Surrogate-model predictions

- I-42d CuBSe2(101) on Pnma Sr2Sn(100): ML-predicted r2SCAN+rVV10 work of separation 1.52 J/m²
- P63/mmc Ta2AlC(0001) on Cccm SrGa2Te4(010): ML-predicted r2SCAN+rVV10 (remark: this method failed a lab check: work of separation) work of separation 1.45 J/m²
- trigonal Ti2O (01-11)/tetragonal MoO2 (101) stack: ML-predicted r2SCAN+rVV10 work of separation 3.24 J/m²
- face-centered cubic Pt (100)/polar orthorhombic ZrO2 (100) stack: ML-predicted r2SCAN+rVV10 (remark: this method failed a lab check: work of separation) work of separation 1.52 J/m²
- Pnma TiB(001) on I4/mmm Sr3Ti2O7(001): ML-predicted r2SCAN+rVV10 (remark: this method failed a lab check: work of separation) work of separation 1.82 J/m²
- tetragonal TaO2 (100)/orthorhombic ScAlO3 (100) stack: ML-predicted r2SCAN+rVV10 (remark: this method failed a lab check: work of separation) work of separation 2.16 J/m²
- Pm-3m HfIr3(111) on P63/mmc Na3Sb(10-10): ML-predicted r2SCAN+rVV10 (remark: this method failed a lab check: work of separation) work of separation 1.29 J/m²
- hexagonal CdS (10-10)/hexagonal MnTe (10-10) stack: ML-predicted r2SCAN+rVV10 work of separation 0.81 J/m²
- body-centered cubic Li (100)/orthorhombic Ag3Sn (100) stack: ML-predicted r2SCAN+rVV10 work of separation 1.56 J/m²
- hexagonal Pm (0001)/hexagonal LaSeF (0001) stack: ML-predicted r2SCAN+rVV10 (remark: this method failed a lab check: work of separation) work of separation 1.5 J/m²
- Cu3Au-type HfIr3 (100)/MoSi2-type OsAl2 (001) stack: ML-predicted r2SCAN+rVV10 (remark: this method failed a lab check: work of separation) work of separation 5.04 J/m²
- Pm-3m TaIr3(110) on Pnma Sb2Se3(101): ML-predicted r2SCAN+rVV10 (remark: this method failed a lab check: work of separation) work of separation 2.78 J/m²
- P63/mmc Co(10-10) on I4/m Ti4O5(100): ML-predicted r2SCAN+rVV10 work of separation 3.51 J/m²
- cubic HfW2 (111)/orthorhombic Fe3C (010) stack: ML-predicted r2SCAN+rVV10 work of separation 5.55 J/m²
- monoclinic SrAl4O7 (001)/cubic antiperovskite Ca3PN (110) stack: ML-predicted r2SCAN+rVV10 work of separation 1.51 J/m²
- cubic SrMg (110)/rhombohedral KNdS2 (0001) stack: ML-predicted r2SCAN+rVV10 (remark: this method failed a lab check: work of separation) work of separation 0.22 J/m²